Predictions of a model fitted to DFT for real and hypothetical materials (not calculations):

Compound	Space group	Functional	Elastic constant (C66) [GPa]
Mo-Mn-Pt compound Mo3Mn2Pt4	C2/m, no. 12	ML-DFT-r2SCAN	149.0
Ba8Sc4ZnCo3Ge20	C2, no. 5	ML-r2SCAN+rVV10	38.9